# Output of a DFT surrogate for possibly hypothetical materials

| Crystal | Space group | Theory | Remark | Highest Γ-point phonon frequency [cm-1] |
|---|---|---|---|---|
| Li3 Mn1 Nb4 O12 | P-4m2, #115 | ML-DFT (r2SCAN) | without LO-TO splitting | 795 |
| Nd2 Se4 Sr1 | Pnma, #62 | ML-r²SCAN+rVV10 | without LO-TO splitting | 208 |